{"formula": "film of largely disordered CdTc on ZrO2, interfacial oxygen 7 nm⁻²", "xc": "ML-r2SCAN meta-GGA", "remark": "a learned potential made the glass; this method failed a lab check", "metal gate effective work function [eV]": 4.8}
{"formula": "film of crystalline Fe3TaN4 on Al2O3", "xc": "ML-r2SCAN meta-GGA", "remark": "a learned potential made the glass; this method failed a lab check", "metal gate effective work function [eV]": 4.0}
{"formula": "film of Ir3Re on SiO2", "xc": "ML-r2SCAN meta-GGA", "remark": "a learned potential made the glass; this method failed a lab check", "metal gate effective work function [eV]": 4.8}
{"formula": "film of crystalline Y3AlN4 on ZrO2", "xc": "ML-r2SCAN meta-GGA", "remark": "a learned potential made the glass; this method failed a lab check", "metal gate effective work function [eV]": 3.7}
{"formula": "film of Ir3Al on SiO2", "xc": "ML-r2SCAN meta-GGA", "remark": "a learned potential made the glass; this method failed a lab check", "metal gate effective work function [eV]": 4.6}
{"formula": "Y3Cu on amorphous HfO2 with 2 O/nm² between them", "xc": "ML-r2SCAN meta-GGA", "remark": "a learned potential made the glass; this method failed a lab check", "metal gate effective work function [eV]": 3.3}
{"formula": "film of PtHf on Al2O3", "xc": "ML-r2SCAN meta-GGA", "remark": "a learned potential made the glass; this method failed a lab check", "metal gate effective work function [eV]": 3.9}
{"formula": "film of ReV on Al2O3", "xc": "ML-r2SCAN meta-GGA", "remark": "a learned potential made the glass; this method failed a lab check", "metal gate effective work function [eV]": 4.0}
{"formula": "film of HfOs on HfO2", "xc": "ML-r2SCAN meta-GGA", "remark": "a learned potential made the glass; this method failed a lab check", "metal gate effective work function [eV]": 3.7}
{"formula": "W3Cr on amorphous HfSiO4", "xc": "ML-r2SCAN meta-GGA", "remark": "a learned potential made the glass; this method failed a lab check", "metal gate effective work function [eV]": 4.2}
{"formula": "film of MgZn on Al2O3", "xc": "ML-r2SCAN meta-GGA", "remark": "a learned potential made the glass; this method failed a lab check", "metal gate effective work function [eV]": 3.4}
{"formula": "RuY on amorphous SiO2", "xc": "ML-r2SCAN meta-GGA", "remark": "a learned potential made the glass; this method failed a lab check", "metal gate effective work function [eV]": 3.2}
{"formula": "film of PdTa on Al2O3, interfacial oxygen 2 nm⁻²", "xc": "ML-r2SCAN meta-GGA", "remark": "a learned potential made the glass; this method failed a lab check", "metal gate effective work function [eV]": 4.3}
{"formula": "film of Be3Rh on SiO2", "xc": "ML-r2SCAN meta-GGA", "remark": "a learned potential made the glass; this method failed a lab check", "metal gate effective work function [eV]": 3.9}
{"formula": "largely disordered HfIr on amorphous Al2O3 with 2 O/nm² between them", "xc": "ML-r2SCAN meta-GGA", "remark": "a learned potential made the glass; this method failed a lab check", "metal gate effective work function [eV]": 3.9}
{"formula": "film of WOs on HfO2", "xc": "ML-r2SCAN meta-GGA", "remark": "a learned potential made the glass; this method failed a lab check", "metal gate effective work function [eV]": 4.1}